Predictions of a model fitted to DFT for materials that may not exist.

Calculations on a dilute Al solute in P (R-3m, No. 166) with ML-r2SCAN+rVV10 yield a heat of solution from its element of 0.09 eV. Calculations on the (10-12) surface of MoCu3 (P-6m2) with an ML model of the study of adsorption in HSE06+D4 (starting from r2SCAN's structures) yield an adsorption energy of H by HSE06+D4 of -0.81 eV. Calculations on 1L antimonene supported on NiSi2 (111) with ML-r2SCAN+rVV10 with HSE06 band edges (remark: this method failed a lab check) yield an electron barrier of 0.89 eV. With ML-r2SCAN+rVV10, we obtain for bilayer I (group 64) (remark: this method failed a lab check) a work of separation of 0.235 J/m². With ML-r2SCAN+rVV10, we obtain for the (201) surface plane of AuTaSe (P1, No. 1) a work function of 4.60 eV. With ML-r2SCAN+rVV10 with HSE06 band edges, we obtain for the B (01-12)/HfO2 (010) [Pbca] heterojunction a valence offset (film less substrate) of 4.30 eV. Calculations on amorphous In40Ge34B26 oxide with ML-DFT (r2SCAN) (remark: a learned potential made the glass) yield a static dielectric constant of 10.1. Calculations on the (011) surface plane of Sc6Co10CuPd (Pmm2, No. 25) with ML-DFT (r2SCAN) yield a work function of 3.51 eV. With ML-r2SCAN+rVV10 with HSE06 band edges, we obtain for the Ca2SiO4 (100)/NaLuS2 (10-14) heterojunction, lattice match 2 a valence offset (film less substrate) of -1.84 eV. Calculations on V(SeO4)F3 (Pbcn, No. 60) with ML-r2SCAN+rVV10 yield an electron effective mass of 4.4 electron masses. With ML-DFT (r2SCAN), we obtain for Zn4GaAl (Pmmm) a shear modulus of 19.4 GPa. Calculations on LaPt3Al2 (P6/mmm, No. 191) with ML-DFT (r2SCAN) yield a bulk modulus of 159 GPa.